Machine-learning estimates, not calculations

[ML-r²SCAN+rVV10] Y2Si2O7(110) [C2/m] on YSF(0001) [P63/mmc]: work of interfacial separation = 1.5 J/m²
[ML-r²SCAN+rVV10] CoPt(101) [P4/mmm] on Sc3InN(100) [Pm-3m]: work of interfacial separation = 3.57 J/m²
[ML-r²SCAN+rVV10] V3Si(111) [Pm-3n] on TaS2(0001) [P63/mmc]: work of interfacial separation = 2.92 J/m²
[ML-r²SCAN+rVV10] CaBr2(100) [Pnnm] on HfO2(100) [Pca21]: work of interfacial separation = 0.78 J/m²
[ML-r²SCAN+rVV10] P-43m Cu3VSe4(110) on Fm-3m Li2S(110): work of interfacial separation = 0.75 J/m²
[ML-r²SCAN+rVV10] TaSe3(001) [P21/m] on Sb2TeSe2(0001) [R3m] (remark: this method failed a lab check: work of separation): work of interfacial separation = 0.3 J/m²
[ML-r²SCAN+rVV10] CaWO4(001) (scheelite type) with a Pt(001) overlayer (remark: this method failed a lab check: a work of adhesion's change between two substrates): work of separation (WoS) = 0.76 J/m²
[ML-r²SCAN+rVV10] Mo2GaC(0001) [P63/mmc] on BiOF(001) [P4/nmm] (remark: this method failed a lab check: work of separation): work of interfacial separation = 1.27 J/m²
[ML-r²SCAN+rVV10] ScB12(110) [Fm-3m] on Sr3P2O8(01-12) [R-3m] (remark: this method failed a lab check: work of separation): work of interfacial separation = 1.9 J/m²
[ML-r²SCAN+rVV10] Fm-3m Rb2TeCl6(100) on Pna21 ZnSiN2(010): work of interfacial separation = 0.43 J/m²
[ML-r²SCAN+rVV10] Cmcm HfSi2(001) on Pca21 HfO2(110) (remark: this method failed a lab check: work of separation): work of interfacial separation = 1.54 J/m²
[ML-r²SCAN+rVV10] HfN(100) [Fm-3m] on TbHg(100) [Pm-3m]: work of interfacial separation = 2.4 J/m²